Machine-learning estimates, not calculations

| Compound | Theory | Remark | Work of separation [J/m2] |
|---|---|---|---|
| TaNi2(001) [I4/mmm]/Nb5Si3(100) [I4/mcm] interface | ML-predicted r²SCAN+rVV10 | - | 4.55 |
| ZrNi3(10-11) [P63/mmc]/Ag2ZnSiS4(010) [Pc] interface | ML-predicted r²SCAN+rVV10 | this method failed a lab check: work of separation | 2.22 |
| Mn5Ge3(10-10) [P63/mcm]/Ca(100) [Fm-3m] interface | ML-predicted r²SCAN+rVV10 | - | 1.93 |
| R-3c Al2O3(01-12) on Pnma YCrO3(110) | ML-predicted r²SCAN+rVV10 | - | 2.18 |
| V3S(101) [I-42m]/Nb(110) [Im-3m] interface | ML-predicted r²SCAN+rVV10 | - | 3.97 |
| P4/mmm CuAu(110) on I4/mcm SrS2(112) | ML-predicted r²SCAN+rVV10 | this method failed a lab check: work of separation | 1.16 |
| Im-3m Ta(110) on Fm-3m NdN(100) | ML-predicted r²SCAN+rVV10 | this method failed a lab check: work of separation | 2.6 |
| Cs(100) [Im-3m]/Ag(100) [Fm-3m] interface | ML-predicted r²SCAN+rVV10 | - | 0.81 |
| Fm-3m CoSi2(111) on Fm-3m NaCl(100) | ML-predicted r²SCAN+rVV10 | this method failed a lab check: work of separation | 0.35 |
| P-6m2 InSe(0001) on I-42d CaGeN2(110) | ML-predicted r²SCAN+rVV10 | - | 0.39 |
| R-3m KNdS2(10-14) on Ima2 Sr2In2O5(100) | ML-predicted r²SCAN+rVV10 | - | 1.2 |
| Cr3Si(100) [Pm-3n]/CaCl2(100) [Pnnm] interface | ML-predicted r²SCAN+rVV10 | this method failed a lab check: work of separation | 0.73 |